Machine-learning estimates, not calculations

Ge (Fd-3m), P migration by the interstitial mechanism, diamond-cubic, charge 0 by estimated DFT-HSE06 → migration barrier 0.47 eV
Al2O3 (R-3c, No. 167), interstitial niobium (Nb_{i}) diffusion, corundum, +1 charge state by surrogate DFT-r2SCAN → migration barrier 3.26 eV
GaAs (F-43m, No. 216), interstitial rhenium (Re_{i}) diffusion, zinc-blende, +2 charge state by ML-DFT-r2SCAN → migration barrier 1.3 eV
GeO2 (P3121), Co migration by the interstitial mechanism, α-quartz, charge +3 by ML-estimated DFT-r2SCAN → migration barrier 0.54 eV
BeO (P63mc, No. 186), diffusion of the N_{O}-V_{O} complex, wurtzite, neutral by estimated DFT-r2SCAN → migration barrier 3.86 eV
SiC (F-43m, No. 216), interstitial cadmium (Cd_{i}) diffusion, 3C, +2 charge state by surrogate DFT-r2SCAN → migration barrier 1.81 eV
ZrO2 (P21/c), Bi migration by the interstitial mechanism, monoclinic, charge +3 by ML-estimated DFT-r2SCAN → migration barrier 2.26 eV
TiO2 (I41/amd, No. 141), interstitial cobalt (Co_{i}) diffusion, anatase, +2 charge state by surrogate DFT-r2SCAN → migration barrier 0.78 eV
HfSiO4 (I41/amd, No. 141), interstitial carbon (C_{i}) diffusion, zircon-type, neutral by ML-predicted DFT-HSE06 → migration barrier 1.74 eV
ZnO (P63mc, No. 186), interstitial iron (Fe_{i}) diffusion, wurtzite, +1 charge state by ML-estimated DFT-r2SCAN → migration barrier 0.49 eV
MoS2 (P63/mmc, No. 194), interstitial phosphorus (P_{i}) diffusion, bulk 2H, -1 charge state by estimated DFT-HSE06 → migration barrier 0.99 eV
HfO2 (P21/c, No. 14), interstitial palladium (Pd_{i}) diffusion, monoclinic, +1 charge state by estimated DFT-r2SCAN → migration barrier 2.91 eV
Ga2O3 (C2/m, No. 12), interstitial manganese (Mn_{i}) diffusion, β-phase, +1 charge state by ML-predicted DFT-HSE06 → migration barrier 0.35 eV
CaF2 (Fm-3m, No. 225), interstitial sulfur (S_{i}) diffusion, fluorite-type, +2 charge state by estimated DFT-HSE06 → migration barrier 1.27 eV
Si2N2O (Cmc21, No. 36), interstitial gold (Au_{i}) diffusion, orthorhombic, neutral by estimated DFT-r2SCAN → migration barrier 0.54 eV
Ru (P63/mmc, No. 194), diffusion of the Cd_{Ru}-V_{Ru} complex, hcp by estimated DFT-r2SCAN → migration barrier 2.45 eV
Y2O3 (Ia-3, No. 206), interstitial vanadium diffusion, bixbyite, +5 charge state by estimated DFT-r2SCAN → migration barrier 2.01 eV
ZnSe (F-43m), Sn migration by the vacancy mechanism, zinc-blende, on Zn's site, paired with a vacancy of Zn, charge -2 by ML-estimated DFT-r2SCAN → migration barrier 1.62 eV
BN (F-43m, No. 216), interstitial chromium (Cr_{i}) diffusion, zinc-blende, +1 charge state by surrogate DFT-r2SCAN → migration barrier 1.82 eV
SiO2 (P3221), I migration by the vacancy mechanism, α-quartz, on O's site, paired with a vacancy of O, charge +1 by surrogate DFT-HSE06 → migration barrier 4.94 eV